Estimated by a model fitted to DFT

When a magnesium substitutional on aluminum adjacent to an indium substitutional on aluminum in α-alumina in R-3c is calculated with estimated HSE06, the E_bind for (In(Al)-Mg(Al))^{-1} formed from In(Al)^{0} + Mg(Al)^{-1} (positive means attraction) is 0.02 eV.